Estimated by a model fitted to DFT

{"formula": "cuprite Cu2O", "case": "single Zr atom replacing Cu paired with an empty O lattice site at nearest-neighbour distance", "xc": "estimated HSE06", "remark": "shallow levels aren't counted", "CBM-referenced depth of ε(+1/0) [eV]": 0.58}
{"formula": "HfZrO4", "sg": "Pc", "case": "Lu on the Hf site next to a V_Hf vacancy, an ordered alloy", "xc": "ML-HSE06", "remark": "shallow levels aren't counted", "-3/-5 level below the conduction band minimum [eV]": 3.43}